CaAl4Se7 [No. 31], Al monovacancy (V_Al), growth conditions giving the lowest defect formation energy by ML-r²SCAN+rVV10 with HSE06 band edges (remark: further charges may be stable) -> defect formation energy with EF halfway between the VBM and CBM 1.2 eV
SrRhRuSn2 [No. 147] by ML-r2SCAN meta-GGA -> bulk elastic modulus 85 GPa
Al0.375Ga0.625As0.375P0.625–Al0.5Ga0.5As heterointerface on a (110) GaAs substrate by ML-HSE06 + SOC (remark: this method failed a lab check) -> hole barrier from Al0.375Ga0.625As0.375P0.625 into Al0.5Ga0.5As -0.1 eV
Cu(111) coating on rock salt-type ZrC(110) by ML-r²SCAN+rVV10 (remark: this method failed a lab check) -> work of separation W_sep 3.4 J m⁻²
Al2Si2O7 [P2/m] by ML-HSE06 with spin-orbit coupling where it matters, over all directions -> electron effective mass 0.5 mₑ
Ba7Zr(BO3)6 [No. 148] by ML-r2SCAN meta-GGA -> high-frequency dielectric constant 3.2
cubic SrO(100) on trigonal SrMg2Sb2(0001) by ML-r²SCAN+rVV10 (remark: this method failed a lab check) -> work of separation W_sep 0.9 J m⁻²
YScPd4Sn2 [No. 166] by ML-r2SCAN meta-GGA -> plasma frequency 4.6 eV
monolayer arsenene on AuIn2(111) by ML-r²SCAN+rVV10 -> unrelaxed work of separation W_sep 0.5 J m⁻²
amorphous Co63B34Ni3 by ML-r2SCAN meta-GGA (remark: a learned potential made the glass) -> formation energy 0.0 eV per atom
DyNi4Pt [P6/mmm] by ML-r2SCAN meta-GGA -> intrinsic resistivity at 300 K 16 μΩ cm
Pb3HfTi2O9 [No. 8], Nb substitutional on Ti (Nb_Ti), growth conditions giving the lowest defect formation energy by ML-r²SCAN with HSE06 band edges (remark: further charges may be stable) -> defect formation energy with EF halfway between the VBM and CBM 0.3 eV